Values estimated by a neural network for possibly hypothetical materials (not calculations).

Formula  Symmetry  Method  Absorption of a small sphere in water (400 to 700 nm) [μm²/μm³]
Rh3PtCu4  R-3m  ML-r²SCAN  14.4
Sc3CuAl3Ge2  P-62m  ML-r²SCAN  12.2
RhIn3  P42/mnm  ML-r²SCAN  10.1
Zn7Pd  R-3m  ML-r²SCAN  10.6
MgAg12Al6  R-3  ML-r²SCAN  14.2
Ni2NbCu  Fm-3m  ML-r²SCAN  8.74
GaNi2Sb2  P4/nmm  ML-r²SCAN  14.4
YMgCu2Ga2  C2221  ML-r²SCAN  18.4
ZrOsRh  P-62m  ML-r²SCAN  9.1
La2PtAlS  P4/nmm  ML-r²SCAN  24.6
Ni3Au2Ti4  Pnma  ML-r²SCAN  11.4
Y9Ga3Ni11O18  Amm2  ML-r²SCAN  19.0
RuIr5Ca6  Immm  ML-r²SCAN  31.9
Mg5Ag4V  P4/mmm  ML-r²SCAN  12.3
VAu6Ga  P4/mmm  ML-r²SCAN  16.6
AcSnOTe2  P4/nmm  ML-r2SCAN+rVV10  12.3
Al3Cu2Ni3  R-3m  ML-r²SCAN  20.5
La2Al6Ge3  P-62m  ML-r²SCAN  10.2
BaAl2Bi  P4/mmm  ML-r²SCAN  14.7
SrAu2InPt  Cm  ML-r²SCAN  24.1
Pr6Co2Si  P-31m  ML-r2SCAN+rVV10  14.2
Y2RhZn6  P-3m1  ML-r²SCAN  17.9
Sr2Ni2Rh4B  P-3m1  ML-r²SCAN  19.0
NiPt8  I4/mmm  ML-r²SCAN  11.8